Formula  Symmetry  Functional  Bulk modulus K [GPa]
trigonal Ca₇Ta₂₁Ru₃PbO₄₈  No. 156  ML-r2SCAN  154
monoclinic Mn₆GePb₂O₁₀  No. 8  ML-r2SCAN  63
tetragonal AlC₃O₃F₅  No. 125  ML-r2SCAN+rVV10  26.1
rhombohedral Zr₆Ru₇Al  No. 148  ML-r2SCAN  198
RbLi9Be5Si5Te20  I-4  ML-r2SCAN+rVV10  29.2
trigonal Ba₃Sn₆GeBr₂₀  No. 162  ML-r2SCAN+D4  17.7
orthorhombic La₅AgTe₄  No. 71  ML-r2SCAN  56
monoclinic CaNO₂(PO₄)  No. 14  ML-r2SCAN  43.8
rhombohedral La₂ON  No. 166  ML-r2SCAN  131
Sc2NiP  R-3m  ML-r2SCAN  102
tetragonal Co₃Ga₄  No. 139  ML-r2SCAN  150
monoclinic Au₇Sn₂Ge₂  No. 12  ML-r2SCAN  89